Machine-learning estimates, not calculations

MoS2 (space group P63/mmc), migration of the vanadium interstitial, bulk 2H, q = +1 | estimated HSE06 hybrid DFT | migration barrier 1.17 eV
AlN (space group P63mc), migration of the Mn interstitial, wurtzite, q = +3 | ML-estimated r2SCAN meta-GGA | migration barrier 2.19 eV
HfO2 (space group P21/c), vanadium migration by the interstitial mechanism, monoclinic, charge +2 | surrogate r2SCAN meta-GGA | migration barrier 2.95 eV
ordered In0.5Ga0.5As (space group P-4m2), migration of the Pt interstitial, ordered zinc-blende, q = 0 | estimated r2SCAN meta-GGA | migration barrier 0.53 eV
InP (space group F-43m), vacancy-assisted diffusion of substitutional Cl on P sites, zinc-blende, q = +1 | surrogate r2SCAN meta-GGA | migration barrier 2.17 eV
Ru (space group P63/mmc), vacancy-assisted diffusion of substitutional F on Ru sites, hcp | ML-estimated r2SCAN meta-GGA | migration barrier 1.59 eV
Ge (space group Fd-3m), migration of the Hf interstitial, diamond-cubic, q = +1 | ML-r2SCAN meta-GGA | migration barrier 1.81 eV
ordered Hf0.5Zr0.5O2 (space group Pc), migration of the Cr interstitial, ordered ferroelectric, q = 0 | estimated r2SCAN meta-GGA | migration barrier 1.92 eV